Rb2Sr6Si4O15 (P2/c, #13), substitutional Sc impurity at the Si site
functional: ML-r2SCAN with HSE06 band edges
remark: further charges may be stable
acceptor ionization energy (−1/0): 1.52 eV

La3CoSi3 (Pnma), Co and Si on each other's sites, charge: 0
functional: ML-r2SCAN
antisite pair formation energy (nearby sites): 1.40 eV

Ti2V4Al3 (C2/m, #12)
functional: ML-r2SCAN
shear modulus G: 66 GPa

TiFe2/Si(100) stack
functional: ML-r2SCAN with HSE06 band edges
remark: this method failed a lab check
Schottky barrier height for electrons: 0.41 eV

Ba3NbAl2F17 (R3m, #160)
functional: ML-PBEsol+U
static relative permittivity: 9.4

a-Si0.63Al0.32Ta0.05O1.865
functional: ML-r2SCAN
remark: a learned potential made the glass
estimated bandgap energy with band tails included: 4.36 eV

amorphous Ga54Hf28Sc18 oxide
functional: ML-r2SCAN+rVV10
remark: a learned potential made the glass
mass density ρ_m: 6.33 g/cm3

SrZnO2 (P3121, #152), vacancy on the O sublattice
functional: ML-DD-RSH-CAM
remark: further charges may be stable
E(0/+1) - E_VBM: 3.68 eV

R-3m RbLuS2(0001)/P-3m1 Mg3Nb6O11(0001)
functional: ML-r2SCAN+rVV10 with HSE06 band edges
valence band lineup (film measured from the substrate): -0.43 eV

MgNi3Si2 (Imm2, #44)
functional: ML-r2SCAN
free-carrier plasma frequency: 3.47 eV

a-Ge19S72Se9
functional: an ML model of a learned potential
ρ_mass: 2.44 g/cm3

CuNiVO4 (Cmcm), (010) surface
functional: ML-RPBE
DFT-RPBE adsorption energy E_ads of N: 2.25 eV